Formula & Method & Remark & Unrelaxed work of separation [J/m²] \\
\hline
amorphous HfSiO4 with a crystalline MoN metal gate & ML-r²SCAN & a learned potential made the glass & 1.39 \\
amorphous ZrO2 with a Ni3Be metal gate, interfacial oxygen 4.5 nm⁻² & ML-r²SCAN & a learned potential made the glass & 3.40 \\
Be3Mo on amorphous Al2O3 & ML-r²SCAN & a learned potential made the glass & 2.69 \\
Mn3Ag on amorphous Al2O3 & ML-r²SCAN & a learned potential made the glass & 0.76 \\
amorphous ZrO2 with a crystalline AuV metal gate & ML-r²SCAN & a learned potential made the glass & 2.60 \\
amorphous Al2O3 with a largely disordered Ru3Pb metal gate & ML-r²SCAN & a learned potential made the glass & 0.83 \\
crystalline HfIrN2 on amorphous ZrO2 & ML-r²SCAN & a learned potential made the glass & 2.05 \\
crystalline Hf3TiN4 on amorphous ZrO2 with 2 O/nm² between them & ML-r²SCAN & a learned potential made the glass & 4.59 \\
amorphous ZrO2 with a crystalline ReZr metal gate, interfacial oxygen 4.5 nm⁻² & ML-r²SCAN & a learned potential made the glass & 4.20 \\
amorphous Al2O3 with a Be3Ba metal gate & ML-r²SCAN & a learned potential made the glass & 1.97 \\
amorphous Al2O3 with a crystalline La metal gate, interfacial oxygen 7 nm⁻² & ML-r²SCAN & a learned potential made the glass & 2.95 \\
AuTi on amorphous SiO2 & ML-r²SCAN & a learned potential made the glass & 1.14 \\
amorphous ZrO2 with a crystalline WN metal gate, interfacial oxygen 4.5 nm⁻² & ML-r²SCAN & a learned potential made the glass & 4.22 \\
largely disordered MgRu on amorphous ZrO2 & ML-r²SCAN & a learned potential made the glass & 3.68 \\
amorphous ZrO2 with a crystalline V3TaN4 metal gate, interfacial oxygen 7 nm⁻² & ML-r²SCAN & a learned potential made the glass & 3.82 \\
amorphous Al2O3 with an AuMn metal gate, interfacial oxygen 7 nm⁻² & ML-r²SCAN & a learned potential made the glass & 2.40 \\